Learned estimates of DFT results for real and hypothetical materials.

SbAsS₃ (space group Pnma) was studied in ML-hybrid DFT (HSE06), where its estimated SOC-corrected minimum direct gap equals 1.76 eV. Within ML-DFT (r2SCAN), CuSi₃ (space group P-1) is found to have an atomisation energy per atom of 4.40 eV per atom. Ba₅Ru₂In (space group I4/mcm) was studied in ML-DFT (r2SCAN), where its absorption cross section per particle volume (C_abs/V) for a small sphere immersed in water, 400 to 700 nm equals 20.5 μm²/μm³. TaY₆Cu (space group P4/mmm) was studied in ML-DFT (r2SCAN), where its average interband ε₂ between 800 and 2500 nm equals 39.9. Within ML-DFT (r2SCAN), Lu₂Sc₃Mn₄Ag₃O₃ (space group P4/mmm) is found to have a ρ of 7.58 g/cm³. Within ML-DFT (r2SCAN), Nb₉Ge₃O₂ (space group I4₁/acd) is found to have a L* (CIELAB colour) of 79.4. Within ML-r²SCAN+rVV10 with HSE06 band edges, a ZnSnAs₂(100)/RbTmS₂(10-14) junction (remark: 4f levels left out) is found to have an electron barrier from RbTmS₂ into ZnSnAs₂ of -1.06 eV. Within ML-DFT (r2SCAN), the neutral point defect V_O in Bi₅O₂S₅ (space group C2/m) (at the O-rich extreme) is found to have a formation energy before relaxation of 3.08 eV. Ba₂Ga₂SiO₇ (space group P2₁) was studied in ML-DFT (r2SCAN), where its highest shear-mode piezoelectric charge coefficient equals 3.7 pC/N. AgIrB₂Te₄ (space group I-4) was studied in ML-hybrid DFT (HSE06), where its estimated Eg (with SOC) equals 1.00 eV. Zn2SnO(PO4)2 (space group I4cm) was studied in ML-r²SCAN+U and HSE06, where its maximum effective transverse piezoelectric coefficient e31,f equals 0.47 C m⁻². Cs₂Y₂Sb₂S (space group I4/mmm) was studied in ML-r²SCAN+rVV10, where its absorption cross section per particle volume (C_abs/V) for a small sphere immersed in water, 400 to 700 nm equals 11.6 μm²/μm³. Within ML-r²SCAN, against HSE06's band edges, the point defect Y_Hf in Hf₂Ta₃NbO₁₄ (space group P2/m) is found to have a distance of the deepest charge transition level from the closer band edge of 0.69 eV. Within ML-DFT (r2SCAN), Mg₂₁Ti₁₄Cu₈NiPt₂ (space group Aea2) is found to have a μ0M of 0.008 T. Within ML-r²SCAN+U, MgSn₄O₈ (space group Pbcn) is found to have a ΘD from the first moment of the phonon DOS of 657 K. Within ML-r²SCAN+rVV10, Ni₁₂H₁₆N₆O₂₀Zn (space group I-4) is found to have a ρ of 3.95 g/cm³.